The (103̄) facet of sodium rubidium lutetium oxide (Na₃Rb₃Lu₄O₉) [P2₁/m, monoclinic] was studied in ML-r2SCAN meta-GGA, where its surface formation energy equals 0.7 J/m².
potassium lithium aluminum oxide (K₂Li₃AlO₄) [Ibam, orthorhombic] was studied in ML-r2SCAN meta-GGA, where its hole effective mass equals 4 m₀.